Machine-learning estimates, not calculations

With ML-predicted r2SCAN, we obtain for As migration by the interstitial mechanism in GeO2 (P3121) (α-quartz, charge +1) a diffusion barrier of 0.9 eV.
Calculations on diffusing Cu interstitials [-1] in Si2N2O (Cmc21) (orthorhombic) with estimated r2SCAN yield a kinetic barrier to long-range diffusion of 0.42 eV.
Calculations on vanadium hopping between interstitial positions in Y3Al5O12 (Ia-3d) (garnet, 1+ charge state) with surrogate DFT-r2SCAN yield a migration barrier of 1.05 eV.
With ML-r2SCAN, we obtain for Ge in interstitial configuration, q = 0 in ZnO (P63mc) (wurtzite) a migration enthalpy of 0.8 eV.
Calculations on Be migration by the vacancy mechanism in SnO2 (P42/mnm) (rutile, on Sn's site, paired with a vacancy of Sn, charge -6) with ML-r2SCAN yield a migration barrier of 1.8 eV.
With ML-HSE06, we obtain for interstitial C atoms with charge +2 in zinc-blende AlAs a migration enthalpy of 1.17 eV.
With ML-r2SCAN, we obtain for the interstitial N atom in charge state -3 in SrTiO3 (tetragonal) a rate-limiting migration barrier of 1.74 eV.
Calculations on interstitial W diffusion in MoS2 (P63/mmc) (bulk 2H, charge +1) with ML-estimated r2SCAN yield a migration barrier of 1.3 eV.
With ML-predicted r2SCAN, we obtain for the interstitial Mo atom carrying total charge +2 in 4H-SiC a rate-limiting migration barrier of 2.98 eV.
With ML-predicted HSE06, we obtain for the interstitial Be atom in charge state +2 in Sc2O3 (Ia-3) (bixbyite) an energy barrier for diffusion (excluding formation) of 1.58 eV.
Calculations on Fe on interstitial sites carrying total charge 0 in TiO2 (anatase) with ML-predicted r2SCAN yield an energy barrier for diffusion (excluding formation) of 0.84 eV.
With ML-estimated r2SCAN, we obtain for interstitial Te atoms carrying total charge 0 in C (Fd-3m) (diamond-cubic) a rate-limiting migration barrier of 5.95 eV.
With ML-predicted HSE06, we obtain for In in interstitial configuration in the +3 charge state in rhombohedral LiTaO3 a kinetic barrier to long-range diffusion of 2.5 eV.
Calculations on Cu interstitial carrying total charge +2 in bulk hexagonal BN with ML-estimated HSE06 yield a migration barrier of 0.27 eV.
Calculations on Mo on interstitial sites in the 0 charge state in AlN (wurtzite) with ML-estimated HSE06 yield a diffusion barrier of 2.36 eV.
Calculations on interstitial Pd atoms [+1] in bixbyite Y2O3 with ML-predicted HSE06 yield a diffusion barrier of 0.93 eV.
With ML-predicted r2SCAN, we obtain for He on interstitial sites carrying total charge 0 in CdTe (F-43m) (zinc-blende) a migration barrier of 0.55 eV.
With ML-predicted r2SCAN, we obtain for the W_Al–V_Al complex in charge state 0 in Al2O3 (R-3c) (corundum) a diffusion barrier of 2.93 eV.
Calculations on interstitially diffusing Sn in the +2 charge state in fluorite CaF2 with surrogate r2SCAN yield an energy barrier for diffusion (excluding formation) of 1.75 eV.
With surrogate r2SCAN, we obtain for interstitial Fe diffusion in In2O3 (Ia-3) (bixbyite, charge 0) a long-range migration barrier of 0.84 eV.
Calculations on the -6 state of Mg on the Zr site paired with a Zr vacancy in tetragonal ZrO2 with ML-r2SCAN yield a migration energy of 2.63 eV.
With ML-r2SCAN, we obtain for Ge in interstitial configuration in charge state +1 in WS2 (P63/mmc) (bulk 2H) a migration enthalpy of 1.11 eV.
Calculations on Fe on W moving with a neighbouring V_W in W (bcc) with surrogate r2SCAN yield a migration enthalpy of 1.9 eV.
Calculations on Se migration by the vacancy mechanism in GaN (P63mc) (wurtzite, on N's site, paired with a vacancy of N, charge 0) with estimated r2SCAN yield a migration barrier of 4.54 eV.